Neural-network predictions for materials that may not exist (not simulated directly).

Task: estimate the ML-r²SCAN with HSE06 band edges result for Mn on Tb's site in TbPO4 [I41/amd] (remark: further charges may be stable; 4f levels left out).
Answer: transition level above valence band (0/-1) 1.8 eV

Task: estimate the ML-r²SCAN result for hexagonal La3Ti2Zn14Sn3Ge3Pd6 [P6_3mc].
Answer: plasma frequency 2.1 eV

Task: estimate the ML-r²SCAN+rVV10 result for amorphous Mg–Y–Al–O–N (44.7 at.% Mg, 6.7 at.% Y, 4.5 at.% Al, 9.3 at.% O and 34.8 at.% N) (remark: a learned potential made the glass).
Answer: formation energy -1.4 eV/atom

Task: estimate the ML-r²SCAN with HSE06 band edges result for Te vacancy in IrSbTe [P21/c] (in the growth that favours it most) (remark: further charges may be stable).
Answer: formation energy with Fermi level in mid gap 3.0 eV

Q: What does ML-r²SCAN give for monoclinic Ni3Cu13 [C2/m]?
A: The estimated band gap is 0.0 eV.

Q: What does ML-r²SCAN+rVV10 give for a neutral K vacancy in K2Sr3Br8 [C2] (K-rich)?
A: The formation energy is 5.5 eV.

Task: estimate the ML-r²SCAN result for triclinic AuSbS3 [P-1].
Answer: hole mass 0.8 m_e

Task: estimate the ML-r²SCAN result for cubic U3Cu3Sn4 [I-43d].
Answer: plasma frequency 1.2 eV

Q: What does ML-HSE give for Sb on Ge's site in Ge5Si11 [P1] (remark: further charges may be stable)?
A: The transition level above valence band (+1/0) is 1.0 eV.

Task: estimate the ML-r²SCAN result for orthorhombic Y2ScFe6Ni3B6 [C222].
Answer: formation energy -0.4 eV/atom

Q: What does ML-r²SCAN+rVV10 give for cubic ZrO2 (110) grown on trigonal HfSe2 (0001) (remark: this method failed a lab check)?
A: The work of separation is 0.5 J/m².

Task: estimate the ML-r²SCAN+rVV10 with HSE06 band edges result for a hexagonal Nb2GaC (0001) contact on rhombohedral BaTiO3 (11-20) (remark: this method failed a lab check).
Answer: electron barrier 0.2 eV

Task: estimate the ML-r²SCAN+U result for La2Mn2P2O13 [Pmc21].
Answer: hole mass 9 m_e

Q: What does ML-r²SCAN give for FeBaB glass (atomic ratio Fe:Ba:B = 73:5:22) (remark: a learned potential made the glass; the modulus is about 15% above a fully relaxed glass's)?
A: The Young's modulus is 130 GPa.

Q: What does ML-r²SCAN give for orthorhombic VNi5Be2 [Cmmm]?
A: The formation energy is -0.3 eV/atom.

Q: What does ML-r²SCAN+rVV10 give for RbNpSe2 [R-3m]?
A: The hole mass is 0.8 m_e.

Q: What does ML-r²SCAN+rVV10 give for monoclinic La2Si2O7 (011) grown on tetragonal NbGa3 (112) (remark: this method failed a lab check)?
A: The work of separation is 0.8 J/m².

Task: estimate the ML-r²SCAN result for monoclinic Na2(BF4)F [C2/c].
Answer: shear modulus 14 GPa

Q: What does ML-r²SCAN+rVV10 with HSE06 band edges give for C2/m Nb2Se(001) on P4mm BaTiO3(100) (remark: this method failed a lab check)?
A: The electron barrier is 0.1 eV.

Task: estimate the ML-r²SCAN+rVV10 result for amorphous Ba–Bi–Al–O (29.4 at.% Ba, 14.2 at.% Bi, 2.3 at.% Al and 54.1 at.% O) (remark: a learned potential made the glass).
Answer: Young's modulus 35 GPa

Q: What does ML-HSE06 + spin-orbit coupling give for the In0.5625Ga0.4375As/Hg0.5625Cd0.4375S heterojunction grown on InP(001) (remark: this method failed a lab check)?
A: The hole barrier from the first layer into the second is 0.8 eV.

Task: estimate the ML-HSE result for tetragonal PaTa3GeO12 [P-4].
Answer: estimated band gap 4.7 eV

Task: estimate the ML-r²SCAN result for trigonal La6MnP2Se14 [P3].
Answer: hole mass 3 m_e

Task: estimate the ML-HSE result for a Sn vacancy defect in tetragonal Ag2BeSnO4 [I-4] (remark: further charges may be stable).
Answer: transition level above valence band (+1/0) 0.6 eV